Rough figures, taken from calculations and perturbed at random.

This section concerns a Zn vacancy (V_Zn) in cubic zinc sulfide (remark: the host may rearrange around v_Zn(+1)), whose (0/1+) donor level above the valence band in approximate HSE is about -0.38 eV.
Our approximate HSE estimate of the (2−/1−) double acceptor level below the conduction band for a N–Hf defect pair (N_O–Hf_La) in A-lanthanum oxide (remark: a level of Hf_La–N_O(-1) may be missing) is -0.11 eV.
The band offset CBM(film) − CBM(substrate) obtained with approximate r2SCAN+rVV10 with HSE06 band edges for InGaP2 (112) [P-4m2] [zincblende (110)] deposited on platinum dioxide (100) [Pnnm] is 0.1 eV.
In this work, the band offset CBM(second layer) − CBM(first layer) for the interface of MgSSe (Se fraction 0.5) with HgMgSe (Hg fraction 0.125) (substrate: InP(001)) at the approximate HSE06 + spin-orbit coupling level is -0.6 eV.
Density functional theory with approximate HSE puts the binding energy E_b (positive = bound) for Te_As[1+] + V_As[1−] + e⁻ → (Te_As–V_As)[1−] for a vacancy–Te defect pair (V_As–Te_As) in zinc-blende aluminum arsenide (F-43m) (remark: the host may rearrange around Te_As–v_As(-1); Te_As–v_As can rearrange into a lower defect) at about 1.06 eV.
Entry for a Mg–Hf defect pair (Mg_Al–Hf_Al) in θ-alumina (C2/m): approximate PBE0 binding energy E_b (positive = bound) for Hf_Al[0] + Mg_Al[1−] → (Hf_Al–Mg_Al)[1−] = about 0.19 eV.
Result for the boron impurity occupying silicon site 1 in plane 4, surrounded by 4 Si, at an amorphous Co0.50Si0.50 contact on silicon (sample 3), approximate r2SCAN (Ansatz, on VASP's structure, k points: 6) level, electron barrier height shift: about 0.67 eV.
In the approximate HSE description of O as an interstitial at the interface of Si on Si0.75Ge0.25(001) (1.66×10¹⁴ per cm²) (remark: the alloy is an ordered stand-in; a nearly equal site gives another shift), the change in the band-edge discontinuities (silicon minus Si0.75Ge0.25) is about -0.07 eV.
The short answer is that the approximate HSE segregation energy from bulk In0.5Al0.5As for the Fe-for-Al or Fe-for-In substitution at the heterointerface of In0.5Al0.5As on (001)-oriented InP (areal density 1.43 × 10¹⁴ cm⁻²) is -0.15 eV.
For a Σ3(112) grain boundary in Ir with P at interstitial site 1, we find the approximate r²SCAN energy of segregation per defect to be -1.52 eV.
